formula & space group & functional & hole effective mass mp* [m_e] \\
\hline
ZrZnAg2P2O9 & I212121 & ML-r2SCAN & 7.2 \\
LiPa2Tl3In2S8 & P21 & ML-r2SCAN+rVV10 & 1.24 \\
S2Se2SiSr2 & P21/m & ML-r2SCAN+rVV10 & 0.76 \\
MoNa15O21Os3 & C2/m & ML-r2SCAN & 16.7 \\
N3O10SnSr3 & Pmn21 & ML-r2SCAN & 9.6 \\
Ag3RbSe5Sm2 & Cmcm & ML-r2SCAN & 0.61 \\
InSe3Si & C2/m & ML-r2SCAN+rVV10 & 0.90 \\
ordered I0.5Br0.5O & P212121 & ML-r2SCAN+rVV10 & 2.16 \\
MnO4Zn2 & Imma & ML-r2SCAN+U & 1.89 \\
BaCaY2S3O10 & Pm & ML-r2SCAN & 2.71 \\
F5La2S & P2 & ML-r2SCAN+U & 5.9 \\
Ca5O6Ra & C2/m & ML-r2SCAN & 1.61 \\
Au2Br12InK9Pb2 & R-3m & ML-r2SCAN+rVV10 & 2.83 \\
Ag15AtB16O32 & P1 & ML-r2SCAN & 8.0 \\
CsF6InRb2 & Fm-3m & ML-r2SCAN & 4.9 \\
Ba3Tb2O5I2 & I4/mmm & ML-r2SCAN & 1.52 \\